In place of calculations or measurements, all entries below give a machine-learned model's estimate of what the named method would yield. Some random noise has been added.

ML-r2SCAN puts the segregation energy (dopant energy at the best interface site minus that inside the semiconductor) for an extra Ta atom between lattice sites at the amorphous Hf₀.₉Si₀.₁O₁.₄₅N₀.₃₆/SiGe(001) interface (remark: an idealized interface; a learned potential made the glass) at -3.4 eV.
If ML-r2SCAN is used for an interface between amorphous AlLaO₃ and Ge(001) containing Si at a site normally held by Ge (remark: an idealized interface; a learned potential made the glass), the resulting bulk-to-interface transfer energy (dopant energy at the best interface site minus that in the semiconductor) is about -1.8 eV.
The ML-r2SCAN prediction for the energy of segregation (dopant at the optimal interface site minus dopant in the semiconductor) of an interstitial W atom at the junction of Gd and Si(001) (remark: an idealized interface) is -3.68 eV.
Property: segregation energy per atom (most stable interface position minus a position inside the semiconductor); system: a substitutional Si atom placed at the PdIn-on-Ge(001) interface (remark: an idealized interface); ML-r2SCAN value: about 0.3 eV.
The entry for the TiB/Si(110) heterointerface hosting the P_Si substitutional defect (remark: an idealized interface) records the ML-r2SCAN segregation energy as -1.3 eV.
ML-r2SCAN puts the energy of segregation (dopant at the optimal interface site minus dopant in the semiconductor) for the Mo₃Si/Ge(110) heterointerface hosting Te on a host lattice site (remark: an idealized interface) at -2.62 eV.
ML-r2SCAN predicts the dopant segregation energy for one Cl atom in an interstitial position placed at the amorphous B₀.₉Hf₀.₁O₁.₅₅-on-Si(001) interface (remark: an idealized interface; a learned potential made the glass) to be -4.2 eV.
With ML-r2SCAN, the segregation energy (energy change on moving the dopant from inside the semiconductor to its most stable interface site) for the F interstitial at the interface that Si(001) forms with amorphous Hf₀.₆Mg₀.₄O₁.₆ (remark: an idealized interface; a learned potential made the glass) is -1.79 eV.
The ML-r2SCAN functional places the segregation energy (dopant energy at the best interface site minus that inside the semiconductor) for interstitial Sc sitting between the NiSi₂ (fluorite type) film and the Si(110) surface (remark: an idealized interface) at -1.6 eV.
If ML-r2SCAN is used for interstitial Cu sitting between the Be film and the Ge(110) surface (remark: an idealized interface), the resulting interfacial segregation energy (energy at the preferred interface site, taking the semiconductor interior as zero) is -1.78 eV.
Property: dopant segregation energy (positive if the dopant prefers the semiconductor interior to every interface site); system: an interface between Lu (hcp) and Si(111) containing interstitial Na (remark: an idealized interface); ML-r2SCAN value: -0.7 eV.
The entry for substitutional Sn where Rh meets Ge(110) (remark: an idealized interface) records the ML-r2SCAN solute segregation energy (energy with the dopant at its preferred interface site less that with it in the semiconductor) as -0.6 eV.
In this work, the solute segregation energy (energy with the dopant at its preferred interface site less that with it in the semiconductor) for an interstitial Cu atom at the SiGe(110) face beneath a layer of Ba (bcc) (remark: an idealized interface) at the ML-r2SCAN level is about -1.7 eV.
In ML-r2SCAN, the dopant segregation energy (best interface site relative to the semiconductor interior, negative if the interface is preferred) associated with WNi₄ (relaxed from COD 1523560) on Si(111) with Ni at an interstitial site at the interface (remark: an idealized interface) is about -1.8 eV.
